// Bi8SbAuCl9: ML-estimated band-gap energy is 0.27 electron volts